Estimated by a model fitted to DFT

| Compound | Symmetry | Case | Method | Migration barrier [eV] |
|---|---|---|---|---|
| 4H-carborundum | #186 | Mn(i) diffusion, q=+2 | surrogate r2SCAN meta-GGA | 2.8 |